In place of calculations or measurements, all entries below give a machine-learned model's estimate of what the named method would yield. Some random noise has been added.

Modelling one Mo atom in an interstitial position where Ta2Co meets Si(111) (remark: an idealized interface) with estimated r2SCAN, one finds that the energy of segregation (dopant at the optimal interface site minus dopant in the semiconductor) is -2.5 eV.
Estimated pair binding strength (energy by which the neutral pair lies below its separate neutral constituents) for interstitial F and Ba on the B sublattice side by side in BN (P63/mmc) (estimated HSE06): about 1.2 eV.
If you need the neutral binding energy (referenced to the two isolated neutral defects, positive if pairing is favoured) for the nearest-neighbour configuration of Te at a site normally held by O and Pt on the Si sublattice in SiO2, estimated HSE06 gives 3.2 eV.
For one Mo atom in an interstitial position sitting between the V3Sn (relaxed from COD 1540204) film and the Si(110) surface (remark: an idealized interface), the segregation energy (dopant energy at the best interface site minus that inside the semiconductor) at the estimated r2SCAN level of theory is -2.40 eV.
When the Ru interstitial taken up by a vacancy left by a missing Ge atom in SiGe (F-43m) is treated with estimated HSE06, the binding energy (energy released when two neutral defects form a neutral pair) is 3.6 eV.
In the case of a single Au interstitial held at a monovacancy with one Sn substituted in its first shell in Ge, the interstitial trapping energy (energy before capture minus energy after, neutral charge states throughout) from estimated HSE06 is 4.32 eV.
Evaluating the binding energy (neutral pair relative to its separate neutral parts, positive if bound) for a complex of an added Mn atom on top of the layer and C on the Se sublattice at nearest-neighbour separation in monolayer WSe2 with estimated HSE06 gives about 2.7 eV.
At the estimated r2SCAN level, the segregation energy for the Bi_Si substitutional defect where Ti meets SiGe(110) (remark: an idealized interface) is -1.50 eV.
Question: For W(110) deposited over H at a coverage of 1/4 ML on Ta-ended tungsten carbide-type TaN(10-12) (remark: this method has passed no lab check, and failed one on pairs that react), what is the work of separation after relaxation in estimated r2SCAN+rVV10? Answer: 4.3 J/m2.
For interstitial Pt directly beside one Cd atom in place of a host Ca atom in CaF2, the binding energy (separated minus paired, all defects neutral) expected from estimated HSE06 is about 2.0 eV.
